Estimates for ideal, clean interfaces

| Formula | Method | Remark | Result |
|---|---|---|---|
| TiAl-terminated Ti3AlC(111) covered by CoAl(110) | estimated r2SCAN+rVV10 | this method has passed no lab check, and failed one on pairs that react | work of separation (WoS) 4.22 J/m^2 |
| Fm-3m HfC(100) on I4/m Nb5Te4(110) | estimated r2SCAN+rVV10 | - | work of interfacial separation 0.87 J/m^2 |
| FeB(001)/rhombohedral Al2O3(01-12) interface | estimated r2SCAN+rVV10 | this method failed a lab check: work of separation | work of interfacial separation 1.09 J/m^2 |
| NbP(103)/YGe(111) interface | estimated r2SCAN+rVV10 | - | work of interfacial separation 2.13 J/m^2 |
| TiH2(112)/NdOCl(001) interface | estimated r2SCAN+rVV10 | this method failed a lab check: work of separation | work of interfacial separation 0.46 J/m^2 |
| TiO(001)/ZrTe(11-20) interface | estimated r2SCAN+rVV10 | - | work of interfacial separation 1.83 J/m^2 |
| Pmmn Cu3Al(001) on R-3m Bi3Se4(0001) | estimated r2SCAN+rVV10 | - | work of interfacial separation 1.23 J/m^2 |
| Ru2Si(001)/CaZn2P2(10-11) interface | estimated r2SCAN+rVV10 | this method failed a lab check: work of separation | work of interfacial separation 1.85 J/m^2 |
| P-3m1 Ta2C(0001) on Fddd RuGa2(001) | estimated r2SCAN+rVV10 | this method failed a lab check: work of separation | work of interfacial separation 4.71 J/m^2 |
| Si-terminated CoSi(111) covered by RuAl(110) | estimated r2SCAN+rVV10 | this method has passed no lab check, and failed one on pairs that react | work of separation (WoS) 3.97 J/m^2 |
| NbO(110) covered by Ir(111) | estimated r2SCAN+rVV10 | this method has passed no lab check, and failed one on pairs that react | work of separation (WoS) 3.74 J/m^2 |
| Cu2MgSiS4(010)/Pr2O2S(01-11) interface | estimated r2SCAN+rVV10 | - | work of interfacial separation 0.55 J/m^2 |
| Pm-3m YZn(100) on Pnma SrSnO3(010) | estimated r2SCAN+rVV10 | this method failed a lab check: work of separation | work of interfacial separation 4.65 J/m^2 |
| Cs(100)/CuSe2(101) interface | estimated r2SCAN+rVV10 | - | work of interfacial separation 1.41 J/m^2 |
| TaIr3(110)/Pd2B(101) interface | estimated r2SCAN+rVV10 | - | work of interfacial separation 4.56 J/m^2 |
| VB(010)/hexagonal MoTe2(0001) interface | estimated r2SCAN+rVV10 | this method failed a lab check: work of separation | work of interfacial separation 1.85 J/m^2 |